* KNiU2S4 (P4/mmm): ML-DFT-HSE06 estimated band gap 0.00 eV
* La<sub>2</sub>W<sub>3</sub>O<sub>8</sub>Te<sub>2</sub> (Pnnm): ML-DFT-HSE06 estimated band gap 1.32 eV
* IrTeS<sub>4</sub> (Imma): ML-DFT-HSE06 estimated band gap 0.00 eV
* TlHgInI2 (P21/m): ML-DFT-HSE06 estimated band gap 1.51 eV